formula & symmetry & functional & bulk modulus [GPa] \\
\hline
Zn$_{7}$V$_{4}$Ti$_{24}$N$_{15}$ & C2/m, #12 & ML-r2SCAN meta-GGA & 188 \\